{"formula": "monoclinic AgGaMo2O8", "sg": "C2/c", "case": "(20-1) slab", "xc": "ML-r²SCAN", "surface energy [J/m^2]": 0.40}
{"formula": "orthorhombic Sr4AgLaO6", "sg": "Cmcm", "case": "lithium on the strontium site", "xc": "ML-r2SCAN with HSE06 band edges", "remark": "further charges may be stable", "(0/−1) level relative to the valence band maximum [eV]": 0.74}
{"formula": "Al8TaNb7O32", "sg": "P2", "xc": "ML-r²SCAN", "shear modulus μ [GPa]": 111}
{"formula": "amorphous As20Ge26Ga5Te43Se6", "xc": "ML-r2SCAN+D3", "remark": "a learned potential made the glass", "formation energy E_f [eV atom⁻¹]": 0.02}
{"formula": "orthorhombic Li3In2I4Cl", "sg": "C2221", "xc": "ML-HSE06", "predicted energy band gap [eV]": 2.99}
{"formula": "Cu3Au (100)/Te (10-10)", "xc": "ML-r2SCAN+rVV10", "remark": "this method failed a lab check", "work of separation [J/m^2]": 1.81}
{"formula": "monoclinic NiSi4B28As30", "sg": "Cm", "case": "nickel-site vacancy", "xc": "ML-r2SCAN+rVV10 with HSE06 band edges", "remark": "further charges may be stable", "(+1/0) level relative to the valence band maximum [eV]": 0.20}
{"formula": "tetragonal InB3P4", "sg": "I-42m", "case": "vacancy-mediated indium self-diffusion, path: the easiest", "xc": "ML-r2SCAN on a learned potential's paths", "diffusion energy barrier [eV]": 2.06}
{"formula": "TbAs (100)/InGaSb2 (100) [zincblende (110)], coincidence cell 2", "xc": "ML-r2SCAN+rVV10", "remark": "this method failed a lab check", "work of separation [J/m^2]": 0.60}
{"formula": "monoclinic Sc8V2Fe2Co6Ag", "sg": "Cc", "xc": "ML-r2SCAN, quasi-harmonic to first order", "mean linear thermal expansion coefficient at 300 K from r2SCAN [10⁻⁶/K]": 10.8}
{"formula": "amorphous ZrO2/NbNi interface", "xc": "ML-r²SCAN", "remark": "a learned potential made the glass; this method failed a lab check", "eWF [eV]": 4.00}
{"formula": "monoclinic CaCd2Cl6", "sg": "C2/m", "xc": "ML-HSE06", "predicted energy band gap [eV]": 5.23}
{"formula": "tetragonal NiCo3Cr8S16", "sg": "P-4m2", "xc": "ML-HSE06", "predicted energy band gap [eV]": 1.29}
{"formula": "orthorhombic Mg8SnBi2", "sg": "Pnnm", "xc": "ML-r²SCAN", "heat of formation [eV atom⁻¹]": -0.12}
{"formula": "amorphous W28Ti12As53Sb7 (at.%)", "xc": "ML-r2SCAN+rVV10", "remark": "a learned potential made the glass", "elastic modulus [GPa]": 83}
{"formula": "orthorhombic RbLiCeO3", "sg": "Cmcm", "xc": "ML-HSE06", "predicted energy band gap [eV]": 4.24}
{"formula": "tetragonal Ba2PtO4", "sg": "I4/mmm", "case": "barium self-interstitial", "xc": "ML-HSE06", "remark": "further charges may be stable", "(+1/0) level relative to the valence band maximum [eV]": 1.30}
{"formula": "monoclinic Hg3Bi4Sb2", "sg": "C2/c", "xc": "ML-HSE06", "predicted energy band gap [eV]": 0.00}
{"formula": "Ca2SbAs2", "sg": "P4/mbm", "case": "(110) surface", "xc": "ML-RPBE", "*OH adsorption energy ΔE from RPBE [eV]": -0.69}
{"formula": "hexagonal LaSb3Te4O12", "sg": "P-6m2", "xc": "ML-r2SCAN+rVV10", "bulk modulus [GPa]": 42.1}
{"formula": "triclinic Ba3Mg6In9Rh5", "sg": "P-1", "case": "(010) slab", "xc": "ML-r²SCAN", "surface energy [J/m^2]": 0.81}
{"formula": "monoclinic Ba6SeS5", "sg": "C2/m", "case": "at 300 K", "xc": "ML-r2SCAN+rVV10", "phonon thermal conductivity of the isotopically pure crystal [W/(m K)]": 5.0}
{"formula": "monoclinic Ac2Pu2Mn2PdO13", "sg": "C2/m", "xc": "ML-r2SCAN+U", "remark": "without LO-TO splitting", "ω_max(Γ) [cm-1]": 689}
{"formula": "monoclinic Tl2Ti2O7", "sg": "C2/m", "xc": "ML-r²SCAN", "mh* [m_e]": 2.09}
{"formula": "triclinic C14H18N2O", "sg": "P-1", "xc": "ML-r2SCAN+U", "mh* [m_e]": 10.0}
{"formula": "tetragonal CaTaRu2", "sg": "P4/mmm", "xc": "ML-r²SCAN", "predicted energy band gap [eV]": 0.00}
{"formula": "monoclinic Ba3Ra9Mo4N16", "sg": "C2/c", "case": "(001) slab, from the bulk band edges", "xc": "ML-HSE06", "ionization potential [eV]": 2.50}
{"formula": "tetragonal CuSbSe2", "sg": "I-42d", "xc": "ML-HSE06", "predicted energy band gap [eV]": 0.71}
{"formula": "W3Si", "sg": "Cmcm", "case": "(001) surface", "xc": "ML-PBEsol", "E_vac − EF [eV]": 4.70}
{"formula": "orthorhombic V6Ga3Po12Ge5S6", "sg": "Cmcm", "xc": "ML-r²SCAN", "shear modulus μ [GPa]": 20.7}
{"formula": "MgB2 on SiGe(001)", "xc": "ML-r2SCAN with HSE06 band edges", "remark": "this method failed a lab check", "n-type barrier height [eV]": 0.56}
{"formula": "cubic ordered Sc0.75Al0.25N", "sg": "P-43m", "xc": "ML-r²SCAN", "bulk modulus [GPa]": 158}